Estimated by a model fitted to DFT

compound	space group	case	theory	result
3C-carborundum	F4̄3m, #216	Cu interstitial complexed with a P dopant on a C site (Cuᵢ–P_C)	surrogate HSE	E_bind (positive = bound) for (P_C-Cuᵢ)•• from P_C• + Cuᵢ• -0.33 eV
monoclinic hafnium(IV) oxide	-	Na interstitial complexed with the N interstitial (Naᵢ–Nᵢ)	surrogate HSE	E_bind (positive = bound) for (Nᵢ-Naᵢ)•••• from Nᵢ••• + Naᵢ• -0.19 eV
diamond-cubic Ge	Fd-3m	Zn on Ge's site next to interstitial Be	ML-estimated HSE	E_bind (positive = bound) for neutral defects 2.35 eV
wurtzite GaN	P63mc	B on Ga's site next to Ti on Ga's site	ML-HSE	E_bind (positive = bound) for (B_Ga-Ti_Ga)× from B_Ga× + Ti_Ga× 0.15 eV
hafnium zirconate (HfZrO₄)	Pc, #7	Al dopant on a Hf site complexed with an Ag dopant on a Zr site (AlHf–AgZr), modeled as an ordered alloy	ML-HSE	E_bind (positive = bound) for EF at the CBM -0.04 eV
monoclinic zirconium(IV) oxide	-	native O interstitial complexed with a N dopant on an O site (Oᵢ–N_O)	ML-HSE	E_bind (positive = bound) for (N_O-Oᵢ)••• from N_O••• + Oᵢ× 2.82 eV
diamond cubic Si	Fd-3m	S on Si's site next to interstitial Mn	ML-HSE	E_bind (positive = bound) for (S_Si-Mnᵢ)• from S_Si× + Mnᵢ• 1.56 eV
theta-Al2O3	C2/m	vacancy of Al next to interstitial Li	surrogate HSE	E_bind (positive = bound) for (V_Al-Liᵢ)• from V_Al× + Liᵢ• 1.08 eV
zinc-blende gallium monoarsenide	F4̄3m, #216	Mg dopant on a Ga site complexed with a Ba dopant on a Ga site (MgGa–BaGa)	surrogate HSE	E_bind (positive = bound) for neutral defects 0.64 eV
wurtzite aluminium nitride	-	P dopant on a N site complexed with a Mg dopant on an Al site (PN–MgAl)	ML-predicted HSE	E_bind (positive = bound) for neutral defects 1.12 eV